{"formula": "monoclinic La₃NdS₆", "sg": "P2₁/m", "xc": "ML-r2SCAN", "remark": "without LO-TO splitting", "maximum zone-center phonon frequency (no LO-TO splitting) [1/cm]": 318}
{"formula": "Ir(111) on Ga2O3(010) (β-gallia structure)", "xc": "ML-r2SCAN+rVV10 with HSE06 band edges", "Schottky barrier Φ_n [eV]": 1.4}